Machine-learning estimates, not calculations

With ML-predicted DFT-HSE06, we obtain for Ge on C's site next to In on C's site in C (Fd-3m) a binding energy Eb (positive = bound) for Ge_C^0 + In_C^0 → (Ge_C-In_C)^0 of -1.05 eV.